Neural-network predictions for materials that may not exist (not simulated directly):

With ML-r2SCAN+rVV10 with HSE06 band edges, we obtain for a tetragonal TiAl (101) contact on rhombohedral Bi₂Te₂Se (0001) (remark: this method failed a lab check) a barrier height ΦBn of -0.8 eV.

With ML-r2SCAN+rVV10 with HSE06 band edges, we obtain for a cubic Nb₃Pt (110) contact on α-Li₂O (111) (remark: this method failed a lab check) a barrier height ΦBn of 2.7 eV.

Calculations on a cubic TiW (100) [bcc (100)] contact on wurtzite-derived Mg₂PN₃ (100) with ML-r2SCAN+rVV10 with HSE06 band edges (remark: this method failed a lab check) yield a barrier height ΦBn of 2.3 eV.

With ML-r2SCAN+rVV10 with HSE06 band edges, we obtain for Cmcm ZrSi(010) on Fm-3m SnTe(110) (remark: this method failed a lab check) a barrier height ΦBn of 0.3 eV.

Calculations on I4/mcm Zr2Si(211) on F-43m BeSe(110) with ML-r2SCAN+rVV10 with HSE06 band edges (remark: this method failed a lab check) yield a barrier height ΦBn of 1.2 eV.

With ML-r2SCAN+rVV10 with HSE06 band edges, we obtain for a hexagonal PtSb (101̄1) contact on cubic NaCl (100) (remark: this method failed a lab check) a barrier height ΦBn of 3.1 eV.

With ML-r2SCAN+rVV10 with HSE06 band edges, we obtain for Pm-3m NbIr3(100) on P-43n Ag3PO4(100) (remark: this method failed a lab check) a barrier height ΦBn of 0.2 eV.

With ML-r2SCAN+rVV10 with HSE06 band edges, we obtain for a rutile-type RuO₂ (100) contact on cubic ScN (100) (remark: this method failed a lab check) a barrier height ΦBn of 0.7 eV.